C₇H₈N₄S (No. 4) was studied in ML-r²SCAN+rVV10, where its highest longitudinal phonon frequency at gamma equals 3425 cm-1. Mg₅ZnN₄ (No. 59) was studied in ML-r²SCAN, where its highest longitudinal phonon frequency at gamma equals 694 cm-1. Within ML-r²SCAN+U, W5TeO18 (P21) is found to have a highest longitudinal phonon frequency at gamma of 1069 cm-1. Within ML-r²SCAN+U, Cr(PuF4)F (C2/c) is found to have a highest longitudinal phonon frequency at gamma of 581 cm-1. In₄GePt₃O₁₄ (No. 2) was studied in ML-r²SCAN, where its highest longitudinal phonon frequency at gamma equals 762 cm-1. ZnTeO₃ (No. 14) was studied in ML-r²SCAN, where its highest longitudinal phonon frequency at gamma equals 796 cm-1. NdY₃S₆ (No. 11) was studied in ML-r²SCAN, where its highest longitudinal phonon frequency at gamma equals 359 cm-1. Within ML-r²SCAN, Ra2HfS4 (Cmmm) is found to have a highest longitudinal phonon frequency at gamma of 354 cm-1. Within ML-r²SCAN+rVV10, Ba₃Ca₃TiNb₃S₂₀ (No. 2) is found to have a highest longitudinal phonon frequency at gamma of 508 cm-1. Within ML-r²SCAN, ScPS (No. 198) is found to have a highest longitudinal phonon frequency at gamma of 426 cm-1. Sr₆NiRu₂O₁₂ (No. 12) was studied in ML-r²SCAN+U, where its highest longitudinal phonon frequency at gamma equals 787 cm-1. Within ML-r²SCAN, Sr₁₄Nb₆O₂₉ (No. 1) is found to have a highest longitudinal phonon frequency at gamma of 810 cm-1. YMnGeO5 (P-1) was studied in ML-r²SCAN+U, where its highest longitudinal phonon frequency at gamma equals 828 cm-1. Within ML-r²SCAN, Li₂AgF₄ (No. 14) is found to have a highest longitudinal phonon frequency at gamma of 568 cm-1. RbBiO(TeO₄) (No. 19) was studied in ML-r²SCAN+U, where its highest longitudinal phonon frequency at gamma equals 817 cm-1. Within ML-r²SCAN+rVV10, Li₃VSe₂S₂ (No. 35) is found to have a highest longitudinal phonon frequency at gamma of 504 cm-1. Sr₅Gd₆Sc₁₀Si₂O₃₃ (No. 2) was studied in ML-r²SCAN, where its highest longitudinal phonon frequency at gamma equals 895 cm-1. MgCrB₃O₇ (No. 67) was studied in ML-r²SCAN+U, where its highest longitudinal phonon frequency at gamma equals 1286 cm-1. Within ML-r²SCAN+U, Tb₂Co(SO₄)₂(WO₃)₂ (No. 2) is found to have a highest longitudinal phonon frequency at gamma of 1211 cm-1. Within ML-r²SCAN, KHTeOF₄ (No. 4) is found to have a highest longitudinal phonon frequency at gamma of 3562 cm-1. Sr3AlCr4Ag7S14 (P-1) was studied in ML-r²SCAN, where its highest longitudinal phonon frequency at gamma equals 437 cm-1. Within ML-r²SCAN, NbON (No. 11) is found to have a highest longitudinal phonon frequency at gamma of 880 cm-1. Ca₅MgO₆ (No. 12) was studied in ML-r²SCAN+U, where its highest longitudinal phonon frequency at gamma equals 584 cm-1. Rb₃U₂O₇ (No. 63) was studied in ML-r²SCAN, where its highest longitudinal phonon frequency at gamma equals 758 cm-1. Within ML-r²SCAN+rVV10, Na₃VTe₂S₂ (No. 35) is found to have a highest longitudinal phonon frequency at gamma of 459 cm-1. Within ML-r²SCAN, LiTiO(NbO₄) (No. 62) is found to have a highest longitudinal phonon frequency at gamma of 1021 cm-1. Within ML-r²SCAN, CsAuF₄ (No. 140) is found to have a highest longitudinal phonon frequency at gamma of 630 cm-1. Si(SO₄)₂ (No. 146) was studied in ML-r²SCAN, where its highest longitudinal phonon frequency at gamma equals 1391 cm-1. CaMn(SO₄)₂ (No. 119) was studied in ML-r²SCAN+U, where its highest longitudinal phonon frequency at gamma equals 1248 cm-1. Ge₂As₂O₇ (No. 2) was studied in ML-r²SCAN, where its highest longitudinal phonon frequency at gamma equals 975 cm-1. KNb(AsO4)2 (C2/c) was studied in ML-r²SCAN, where its highest longitudinal phonon frequency at gamma equals 1027 cm-1. Within ML-r²SCAN, NaCr₃S₅ (No. 12) is found to have a highest longitudinal phonon frequency at gamma of 391 cm-1.